Crystal	Space group	Method	Remark	Result
CaBe12ZnNi2O16	C2/c, no. 15	ML-r2SCAN+U	-	bulk modulus K 199 GPa
Fm-3m Cu(100) on R-3m Ba3P2O8(0001), fit 2	-	ML-r2SCAN+rVV10 with HSE06 band edges	this method failed a lab check	n-type barrier height 4.7 eV